Estimates, from a fitted model

For each compound: ML-estimated band gap E_g [eV]; ML-estimated heat of formation [eV per atom]; ML-estimated bulk modulus [gigapascals]
Ga0.96Al0.04As 1.47, -0.42, 74
Mg2Rh2S2Se3 1.07, -0.90, 75
K1.001Sr0.998Zr0.001PO4 7.60, -3.03, 62
Nd3AlS6 2.65, -2.14, 74
Mn0.97Cd0.03Br2 4.92, -1.24, 20.8
Cs3LuC3O9 6.10, -2.26, 35.3
Li2ZrTeS6 1.94, -1.07, 36.8
BaSr2Sb2 1.57, -1.19, 27.3
Ba3Ti3As4S15 1.54, -1.20, 31.1
Mn0.3TePb0.7 0.51, -0.37, 36.2
K2Mn3S4 2.50, -1.24, 29.5
Sm0.98Nd0.02InO3 4.16, -2.86, 166
KGeBr3 2.93, -1.21, 11.8
Zn0.7Cd0.3Se 2.29, -0.81, 60
Sr0.05Ca1.95MnH6O6 3.90, -1.82, 50
KYSe2 3.27, -2.02, 39.5